Estimates, from a fitted model

ML-estimated room-temperature thermal conductivity [W/mK]
Ba0.999Ce0.001F2.001: 6.7
In2Ru: 4.33
Fe3SiSe2: 4.46
MgGa4Se7: 1.66
ZnIn2Se3S: 2.53
RbLu(TeO4)2: 2.75
Mn0.9Ge0.1Se: 1.95
K3ErH2O3: 2.06
CuCo0.23Si1.77S4 [Fd-3m]: 1.81
GdFeSi2: 4.49
Yb1.92Sc0.08Mn2O7: 3.49
SiRu2: 13.7
Se0.24Te2.76P2S3F12: 1.00
LaCu4B3O10: 2.72
Nb4GeO4 [Pbam]: 9.6
CsTl3Se2: 0.434
EuCdBi2: 12.1
RbGaTe2: 1.16
Ta2PdS5.8O0.2: 10.3
In0.1Ga0.9As: 11.9
Ag2PdInF7: 1.02
AgHoTe2: 0.92
CdSe0.07S0.93: 6.5
Er0.995Nd0.005VO4: 7.4